{"formula": "Ca3SnSe4", "sg": "R-3m, #166", "case": "(01-15) slab", "xc": "ML-r2SCAN", "ionisation energy [eV]": 4.33}
{"formula": "ThMnCo4", "sg": "P-6m2, #187", "xc": "ML-r2SCAN", "G-modulus [GPa]": 41.2}
{"formula": "Sc3GeCu4", "sg": "Amm2, #38", "xc": "ML-r2SCAN", "G-modulus [GPa]": 42.4}
{"formula": "Ra2TiMoO6", "sg": "Fm-3m, #225", "case": "(111) slab", "xc": "ML-r2SCAN", "surface energy per unit area [J/m^2]": 1.30}